Approximate values from a learned model (not first-principles results):

## GaS in I4/mmm, (211) face
ML-r2SCAN results
ionization potential: 5.33 eV

## Y2(SeO4)3 in R-3c, (10-11) surface
ML-r2SCAN results
ionization potential: 7.39 eV

## NiSc₂O₄ in Fd-3m, (310) face
ML-r2SCAN+U results
ionization potential: 4.96 eV

## Na₃Zn₂AuS₂O in Cm, (010) face
ML-r2SCAN+U+rVV10 results
ionization potential: 4.42 eV

## Si₃As₃P in I2₁3, (100) face
ML-r2SCAN results
ionization potential: 5.23 eV

## Na₃CuF₆ in P2₁/c, (100) face
ML-r2SCAN+U+rVV10 results
ionization potential: 7.80 eV

## BaCu₂O₂ in I4₁/amd, (101) face
ML-r2SCAN results
ionization potential: 2.79 eV

## InGaCl4 in Pnma, (210) surface
ML-r2SCAN results
ionization potential: 7.13 eV

## Sc₉H₁₁S₈ in R-3m, (10-11) face
ML-r2SCAN+rVV10 results
ionization potential: 5.48 eV

## GeSi₂As₃ in C2/m, (20-1) face
ML-r2SCAN results
ionization potential: 5.37 eV

## AlSnTe in R-3m, (0001) surface
ML-r2SCAN+rVV10 results
ionization potential: 4.31 eV

## RbNd₂LiS₄ in Cmcm, (130) face
ML-r2SCAN+rVV10 results
remark: 4f levels left out
ionization potential: 4.95 eV